Machine-learning estimates for known or invented materials (not first-principles results).

Calculations on a (001)-oriented surface of TaPtAs (No. 62) with ML-PBEsol yield a WF of 4.71 eV. Calculations on amorphous Al11Ge6Se83 with ML-HSE06 (remark: a learned potential made the glass) yield a predicted band gap (tail states excluded) of 2.15 eV. Calculations on V-terminated 211 MAX-type V2AlC (0001) covered by Au (001) with ML-r2SCAN+rVV10 (remark: this method failed a lab check) yield an interfacial work of separation of 4.33 J/m^2. With ML-r2SCAN+rVV10, we obtain for NaPt8Ga14 (No. 107) a G-modulus of 28.9 GPa.